formula & space group & method & position of the reflectivity dip [nm] \\
\hline
BaAu3Cu2 & P63/mmc & ML-r2SCAN & 445 \\